Surrogate-model predictions

At the ML-r2SCAN+rVV10 level, a film of hexagonal Pd2Si (11-21) on C15 HfMo2 (111) shows a work of separation W_sep of 4.6 J m-2.
According to ML-r2SCAN+rVV10, a film of cubic MgAl2O4 (111) on cubic ZnAl2O4 (111) has a work of separation W_sep of 6 J m-2.
At the ML-r2SCAN+rVV10 level, a film of orthorhombic Co2Si (101) on hexagonal InN (10-10) (remark: this method failed a lab check: work of separation) shows a work of separation W_sep of 2.7 J m-2.
At the ML-r2SCAN+rVV10 level, a film of hexagonal NbSi2 (0001) on L12 CuAu3 (111) shows a work of separation W_sep of 2.9 J m-2.
At the ML-r2SCAN+rVV10 level, a film of cubic SrZrO3 (100) on rhombohedral KYS2 (0001) shows a work of separation W_sep of 0.6 J m-2.
At the ML-r2SCAN+rVV10 level, a film of fcc Al (100) on rhombohedral Pt3Te4 (0001) shows a work of separation W_sep of 0.8 J m-2.
At the ML-r2SCAN+rVV10 level, Pm-3m ZrRu(110) on Fm-3m Ir2P(110) shows a work of separation W_sep of 4.5 J m-2.
At the ML-r2SCAN+rVV10 level, a film of tetragonal Ta2B (001) on hexagonal Sr (10-11) shows a work of separation W_sep of 2.1 J m-2.